## LaAsO$_4$ [I4$_1$/amd, no. 141], As antisite on the La site (As$_{La}$)
ML-HSE06 results
remark: further charges may be stable
(0/−) thermodynamic transition level above the valence band edge: 4.39 eV

## Sn$_2$Mg$_6$Sr(1 0 1) slab [P4/mmm, no. 123]
ML-r2SCAN results
workfunction: 3.27 eV

## SnBa$_3$N(0001) slab [P6$_3$/mmc, no. 194]
ML-r2SCAN results
workfunction: 2.88 eV

## Sb$_2$B$_4$O$_5$F$_8$(0 1 0) slab [P1, no. 1]
ML-r2SCAN+rVV10 results
E$_{surf}$: 0.28 J/m^2